Predictions of a model fitted to DFT for known or invented materials (not simulated directly).

Formula & Symmetry & System & Theory & Surface energy σ [J m-2] \\
\hline
HoCuSc & P-62m & (11-21) surface & ML-r2SCAN & 1.3 \\
SrCuSi & P4/nmm & (001) surface & ML-r²SCAN+rVV10 & 0.4 \\
(010)-oriented Ge$_{16}$NbW$_{7}$O$_{32}$ surface & C2, No. 5 & - & ML-r²SCAN+U & 0.3 \\
Mg2HfNb4O9 & P4/mmm & (100) surface & ML-r2SCAN & 1.5 \\
LiPd6Al & Fm-3m & (110) surface & ML-r2SCAN & 1.5 \\
(105)-oriented Ru$_{2}$NbSn surface & I4/mmm, No. 139 & - & ML-r2SCAN & 1.9 \\
(113)-oriented Ti$_{8}$CoPd$_{3}$ surface & P4/mmm, No. 123 & - & ML-r2SCAN & 2.1 \\
(001)-oriented Mn$_{2}$Ta$_{2}$O$_{7}$ surface & P$\bar{1}$, No. 2 & - & ML-r²SCAN+rVV10 & 1.0 \\
Ba2Pd3In & R-3m & (0001) surface & ML-r2SCAN & 0.6 \\
(0001)-oriented Mn$_{5}$Ni$_{3}$Rh$_{2}$ surface & P$\bar{3}$1m, No. 162 & - & ML-r2SCAN & 2.1 \\
(21$\bar{3}$0)-oriented Ti$_{6}$Pd$_{2}$B surface & P$\bar{6}$2m, No. 189 & - & ML-PBEsol & 2.2 \\
(100)-oriented BaCa$_{3}$Zr$_{4}$O$_{12}$ surface & P4/mmm, No. 123 & - & ML-r2SCAN & 1.2 \\